ML estimates (not simulated directly)

When melt-quenched amorphous Fe49Nb10Ti10B31 is calculated with ML-DFT (r2SCAN) (remark: a learned potential made the glass; the modulus is about 15% above a fully relaxed glass's), the tensile modulus is 191 GPa.